Estimated by a model fitted to DFT

- zinc telluride, Si diffusing interstitially, neutral: surrogate DFT (r2SCAN) migration barrier 0.56 eV